Estimated by a model fitted to DFT

Task: estimate the ML-estimated r2SCAN+rVV10 result for P41212 MgAs4(100) on Ibam SiS2(010).
Answer: interface separation energy 0.21 J/m2

Task: estimate the ML-estimated r2SCAN+rVV10 result for Fm-3m NbN(100) on P-3m1 Sb2Te(0001).
Answer: interface separation energy 0.82 J/m2

Q: What does ML-estimated r2SCAN+rVV10 give for the Na(110)/V6Si5(011) interface?
A: The interface separation energy is 1.17 J/m2.

Q: What does ML-estimated r2SCAN+rVV10 give for Fd-3m NdPt2(100) on C2/m CoGe(001)?
A: The interface separation energy is 3.35 J/m2.

Q: What does ML-estimated r2SCAN+rVV10 give for Fd-3m ZnAl2O4(111) on Pnma LaFeO3(110)?
A: The interface separation energy is 2.79 J/m2.

Task: estimate the ML-estimated r2SCAN+rVV10 result for the Ar(100)/hexagonal MoTe2(0001) interface.
Answer: interface separation energy 0.15 J/m2

Q: What does ML-estimated r2SCAN+rVV10 give for Fd-3m ZrW2(111) on Fddd TiSi2(001)?
A: The interface separation energy is 5.07 J/m2.

Task: estimate the ML-estimated r2SCAN+rVV10 result for the TiRu(111)/WSe2(0001) interface (remark: this method failed a lab check: work of separation).
Answer: interface separation energy 1.32 J/m2